Machine-learning estimates, not calculations

We ran ML-r2SCAN+rVV10 on Pm-3m YPt3(111) on P-31c Ti3O(0001) and found that its work of separation is 5.14 J/m2.